| Crystal | Symmetry | System | Functional | Remark | Result |
|---|---|---|---|---|---|
| Os on AlGaN2(10-10) | - | - | ML-r2SCAN | - | interface energy E_int 3.47 J/m2 |
| LaBiPdS5 | Pc | - | ML-r2SCAN | - | electronic part of the relative permittivity at the r²SCAN level 12.7 |
| tetragonal Cu2ZnSiTe4 (110)/cubic Rb2Se (110) heterointerface | - | - | ML-r2SCAN+rVV10 with HSE06 band edges | - | Ev(Cu2ZnSiTe4) - Ev(Rb2Se) 0.79 eV |
| AuIrS4 | P2/m | Ir on Au's site | ML-r2SCAN with HSE06 band edges | further charges may be stable | donor level (+/0) above Ev 0.28 eV |
| orthorhombic NaAlF4 (010)/K2NiF4-type Ba2ZrS4 (001) interface | - | - | ML-r2SCAN+rVV10 | this method failed a lab check | work of interfacial separation 0.44 J/m2 |
| TaCoNiB2 | I-4m2 | (001) surface | ML-r2SCAN | - | electron work function 4.43 eV |
| MoTa2Ga3Si4 | P3m1, no. 156 | - | ML-r2SCAN | - | plasma frequency ωp 3.43 eV |
| Cr (110) in contact with InTaO4 (010) (wolframite structure) | - | - | ML-r2SCAN+rVV10 with HSE06 band edges | - | electron injection barrier 1.14 eV |
| ZnS0.8125Te0.1875/AlP on InP(001) | - | - | ML-HSE06 with spin–orbit coupling | this method failed a lab check | Ec(AlP) - Ec(ZnS0.8125Te0.1875) -0.22 eV |
| Al in Ru at 500 K | - | - | ML-r2SCAN | - | free energy of grain boundary segregation -0.37 eV |
| cubic LaH2 (111)/cubic TiIr3 (111) interface | - | - | ML-r2SCAN+rVV10 | this method failed a lab check | work of interfacial separation 2.91 J/m2 |
| ML MoSi2N4/Cu (100) interface | - | - | ML-r2SCAN+rVV10 | - | ideal work of separation (unrelaxed) 0.50 J/m2 |
| Al0.6875Ga0.3125Sb/In0.25Al0.375Ga0.375As0.0625Sb0.9375 heterojunction, strained to InP (001) | - | - | ML-HSE06 with spin–orbit coupling | this method failed a lab check | Ec(In0.25Al0.375Ga0.375As0.0625Sb0.9375) - Ec(Al0.6875Ga0.3125Sb) -0.01 eV |
| Pa-3 SrN2O6(110) on Pca21 ZrO2(100) | - | - | ML-r2SCAN+rVV10 with HSE06 band edges | - | Ev(SrN2O6) - Ev(ZrO2) -1.05 eV |
| MgAg2SiSe4 | Pmn21, no. 31 | Ag diffusing interstitially, ion charge: 1, path: the easiest | ML-r2SCAN on a learned potential's paths | - | migration barrier 0.16 eV |
| β-Al1.25In0.5Ga0.25O3/β-Al1.25In0.25Ga0.5O3 heterojunction, strained to β-Al1.5In0.5O3 (−201) | - | - | an ML model of a dielectric-dependent hybrid with spin–orbit coupling | this method failed a lab check | Ev(β-Al1.25In0.5Ga0.25O3) - Ev(β-Al1.25In0.25Ga0.5O3) 0.24 eV |
| Yb3Si5/BeTe (001) metal-semiconductor junction | - | - | ML-r2SCAN | - | interface energy E_int 0.03 J/m2 |
| matlockite-type BaHCl (001) contacted by tetragonal NbRu (101) | - | - | ML-r2SCAN+rVV10 with HSE06 band edges | this method failed a lab check | electron injection barrier 1.29 eV |
| monolayer MoS2 on NbS2 | - | - | ML-r2SCAN+rVV10 with HSE06 band edges | this method failed a lab check | electron injection barrier 1.74 eV |
| CuAu (101) in contact with Y2Si2O7 (111) (thortveitite structure) | - | - | ML-r2SCAN+rVV10 | this method failed a lab check | work of separation (WoS) 0.77 J/m2 |
| Ta2Ti5Co6 | R-3m | neutral Ti vacancy, Ti-rich | ML-r2SCAN | - | energy of formation 2.22 eV |
| melt-quenched amorphous Ge14Te86 | - | - | ML-r2SCAN+D3 | a learned potential made the glass | ΔEf 0.09 eV per atom |
| melt-quenched amorphous Hf0.7Al0.21W0.09O1.985 | - | - | ML-r2SCAN+rVV10 | a learned potential made the glass | density 8.07 g/cm³ |
| two-layer YSe3 | - | - | ML-r2SCAN+rVV10 | this method failed a lab check | interlayer separation energy 0.372 J/m2 |